Predictions of a model fitted to DFT for materials that may not exist (not simulated directly)

With ML-r²SCAN with HSE06's shift, we obtain for Ti0.91Zr0.09O0.181N1.213 glass (remark: a learned potential made the glass; this method failed a lab check) a predicted band gap energy by the Tauc method of 2.8 eV.
With ML-r²SCAN with HSE06's shift, we obtain for amorphous Si92Nb8 oxynitride with 42% N (remark: a learned potential made the glass; this method failed a lab check) a predicted band gap energy by the Tauc method of 3.7 eV.
Calculations on Ga28Se20Te52 glass with ML-r²SCAN with HSE06's shift (remark: a learned potential made the glass; this method failed a lab check) yield a predicted band gap energy by the Tauc method of 0.8 eV.
With ML-r²SCAN with HSE06's shift, we obtain for 44TiO2–36.9GeO2–19Ta2O5 glass (mol%) (remark: a learned potential made the glass; this method failed a lab check) a predicted band gap energy by the Tauc method of 4.4 eV.